Estimated by a model fitted to DFT

We ran surrogate HSE06 on substitutional La on the Hf site next to substitutional Fe on the Hf site in o-HfO$_{2}$ (Pca2$_{1}$, #29) and found that its E$_{bind}$ (> 0 is attractive) for (Fe$_{\mathrm{Hf}}$-La$_{\mathrm{Hf}}$)$^{+1}$ from Fe$_{\mathrm{Hf}}^{+1}$ + La$_{\mathrm{Hf}}^{0}$ is 0.55 eV. We ran ML-predicted HSE06 on Cl at an interstitial site next to substitutional O on the C site in 4H-SiC and found that its E$_{bind}$ (> 0 is attractive) for E$_{F}$ at the VBM is -0.64 eV.